Estimates for ideal, clean interfaces

| crystal | theory | remark | work of separation per unit area [J/m^2] |
|---|---|---|---|
| YPtSb (100) (F4̄3m)/CdZnTe₂ (100) (P4̄m2) [zincblende (110)] interface | estimated r2SCAN+rVV10 | - | 0.82 |
| Fd-3m HfMo2(110) on R-3m B6O(01-12) | estimated r2SCAN+rVV10 | this method failed a lab check: work of separation | 4.21 |
| SrTl (111) (Pm3̄m)/YPd₃ (111) (Pm3̄m) interface | estimated r2SCAN+rVV10 | - | 2.43 |
| Mo₂N (001) (I4₁/amd)/BeSiN₂ (100) (Pna2₁) interface | estimated r2SCAN+rVV10 | this method failed a lab check: work of separation | 2.48 |
| P63/mmc PtSn(10-10) on P63/mmc ZrNi3(10-10) | estimated r2SCAN+rVV10 | - | 3.54 |
| Cmcm ZrSi(111) on P-3m1 HfSe2(0001) | estimated r2SCAN+rVV10 | this method failed a lab check: work of separation | 0.68 |
| CdCl₂ (0001) (R3̄m)/AgScO₂ (011̄2) (R3̄m) interface | estimated r2SCAN+rVV10 | - | 0.36 |
| P-6m2 MoC(10-10) on Fm-3m TaN(100) | estimated r2SCAN+rVV10 | - | 4.58 |